ML-DFT-r2SCAN predicts that Sc2H5I5F16 (Pmc21, no. 26) (remark: without LO-TO splitting) has a highest zone-center phonon frequency of 2924 cm-1.
ML-RPBE predicts that a (21-31)-oriented surface of Hf4CN3 (R-3m, no. 166) has an adsorption energy of CH3 by RPBE of 0.12 eV.
ML-DFT-HSE06 gives LiCuBeAsS4 (Pc) an estimated band gap of 1.46 eV.
ML-DFT-r2SCAN gives PtCo4Al5 (P4/m) a shear modulus of 112 GPa.
ML-DFT-r2SCAN predicts that the (331) surface of Sr2IrO6 (Fm-3m) has a work function of 5.64 eV.
ML-DFT-r2SCAN gives BaAgAs (barium silver arsenide) (P63/mmc, no. 194) (remark: without LO-TO splitting) a highest zone-center phonon frequency of 156 cm-1.
ML-DFT-r2SCAN predicts that Fe6Ga3CaSr2Na3O18 (C2/c, no. 15) has an estimated band gap of 2.26 eV.
ML-HSE06+SOC predicts that the junction between Ga0.0625Al0.9375As and ZnSe0.625S0.375 on GaP(001) (remark: this method failed a lab check) has an electron barrier from the first layer into the second of 0.23 eV.
ML-DFT-r2SCAN gives SiO2/HfO2 (amorphous, oxide dipole layer with Ba/Ho = 50/50) (remark: a learned potential made the glass; this method failed a lab check; the HfO2 is largely crystalline) a threshold shift of -0.921 V.
ML-DFT-r2SCAN predicts that the (100) surface of Ga24SnSi5O48 (P2/m) (from the bulk band edges) has an ionization energy of 7.72 eV.
ML-PBEsol+SOC predicts that intermetallic PdSn4 (Ccce, no. 68) has a phonon-limited resistivity at 300 K of 28.3 μΩ cm.
ML-HSE06+SOC predicts that the junction between GaAs and Hg0.4375Cd0.5Mg0.0625Se on InP(001) (remark: this method failed a lab check) has an electron barrier from the first layer into the second of -0.64 eV.
ML-DFT-r2SCAN gives Y5SeZn4 (P4/mmm) a shear modulus of 39.0 GPa.
ML-DD-r²SCANH gives Ga4KAsS9 (P1, no. 1) an estimated band gap of 3.57 eV.
ML-DFT-r2SCAN predicts that HMn2S4 (C2/m, no. 12) has an estimated band gap of 0.00 eV.
an ML model of a dielectric-dependent hybrid+SOC predicts that the junction between SrSnO3 and LaGaO3 on SrTiO3(001) (remark: this method failed a lab check) has an electron barrier from the first layer into the second of 1.69 eV.